Rough figures, taken from calculations and perturbed at random.

The approximate r²SCAN functional places the free energy of segregation to grain boundaries for palladium in hexagonal close-packed cobalt at 800 K at about -0.07 eV.
Evaluating the binding energy (positive if they attract) (S_O(+2) + v_Si(0) → S_O–v_Si(+2)) for the S_O–V_Si pair in alpha-quartz SiO2 (remark: S_O(+2) may not be converged; the host may rearrange around S_O(+2)) with approximate HSE06 gives 12.75 eV.
With the approximate r²SCAN+rVV10 with HSE06 band edges functional, the valence offset (film less substrate) for trigonal SrMg2Bi2(0001) deposited on rhombohedral YOF(0001) works out to 5.17 eV.
Applied to the Al_Si–Al_Si pair in β-SiC, approximate r²SCAN gives the binding energy (positive if they attract) (Al_Si(-1) + Al_Si(-1) → Al_Si–Al_Si(-2)) as about -0.29 eV.
Modelling the N_As–V_As pair in zinc-blende GaAs (#216) (remark: N_As–v_As can rearrange into a lower defect) with approximate r²SCAN, one finds that the metastable transition level above valence band (+3/+2) is 0.09 eV.
The approximate r²SCAN number for the metastable transition level above valence band (+6/+5) of C_O in baddeleyite-type HfO2 (remark: the host may rearrange around C_O(+6); C_O(+6) may not be converged) is about 1.6 eV.
Applied to an Yb3Si5/N-terminated diamond(110) Schottky junction (remark: this method failed its lab check), approximate r²SCAN with HSE06 band edges gives the hole barrier as about 3.81 eV.
The segregation energy per defect that approximate r²SCAN (VASP, on a learned potential's structure, cutoff ev: 450, mesh ang: 32) assigns to a Σ27(115) grain boundary in Cu with C at interstitial site 1 in a 2-fold supercell is about -1.57 eV.
The approximate r²SCAN prediction for the segregation energy per defect of a Σ17(530) boundary in Cu with C inserted in cavity 2 and O substituted for the small-volume Cu atom is about -1.20 eV.
Result for the Ge_Si–Ge_Si pair in β-Si3N4 (remark: Ge_Si–Ge_Si(-4) has rearranged away from the named sites; Ge_Si–Ge_Si(-4) may not be converged; some electrons of Ge_Si–Ge_Si(-4) may be the host's own), approximate r²SCAN level, binding energy (positive if they attract) (Ge_Si(-2) + Ge_Si(-2) → Ge_Si–Ge_Si(-4)): about -0.95 eV.
